Compound, Symmetry, Theory, Energy of formation [eV/atom]
AgTeSe2, I4/mmm, ML-r2SCAN, 0.0
Y3Ta3Nb3Ir2W, Amm2, ML-r2SCAN, -0.3
In3AuH4, Pmn21, ML-r2SCAN, 0.1
Na4RhH5, I4/m, ML-r²SCAN+rVV10, -0.3
Zn5SeS4, I-4m2, ML-r2SCAN, -0.9
Ti14NbWN16, Cm, ML-r2SCAN, -1.8
Mn4Co15Ni5Pt24, P-4m2, ML-r2SCAN, -0.2
Y5Sc8Te6P6Se3, I222, ML-r2SCAN, -1.7